Machine-learning estimates, not calculations

Within ML-predicted r2SCAN+rVV10, LaOCl(001) [P4/nmm] with a TaMoN(001) [P4/nmm] overlayer (remark: this method failed a lab check: work of separation) is found to have an interface separation energy of 0.53 J/m^2.
Within ML-predicted r2SCAN+rVV10, Pm-3n Mo3Ga(110) on P63/mmc WSe2(0001) (remark: this method failed a lab check: work of separation) is found to have an interface separation energy of 1.25 J/m^2.
Ca(111) on TaN(110) (rock salt structure) was studied in ML-predicted r2SCAN+rVV10 (remark: this method has passed no lab check, and failed one on pairs that react), where its work of interfacial separation per unit area equals 3.06 J/m^2.
Within ML-predicted r2SCAN+rVV10, MgI2(0001) [P-3m1] with a La2O2Se(0001) [P-3m1] overlayer is found to have an interface separation energy of 0.33 J/m^2.
Ag(001) on a rock salt-type KCl(001) substrate was studied in ML-predicted r2SCAN+rVV10 (remark: this method failed a lab check: a work of adhesion's change between two substrates), where its work of interfacial separation per unit area equals 0.36 J/m^2.
Within ML-predicted r2SCAN+rVV10, Fm-3m Al(111) on P63/mmc LiO(10-10) (remark: this method failed a lab check: work of separation) is found to have an interface separation energy of 0.81 J/m^2.
GeO2(100) [P4_2/mnm] with a ScNiBi(100) [F-43m] overlayer was studied in ML-predicted r2SCAN+rVV10, where its interface separation energy equals 1.67 J/m^2.
ZnSnP2(110) [I-42d] with a Ba2ZnN2(001) [I4/mmm] overlayer was studied in ML-predicted r2SCAN+rVV10, where its interface separation energy equals 0.95 J/m^2.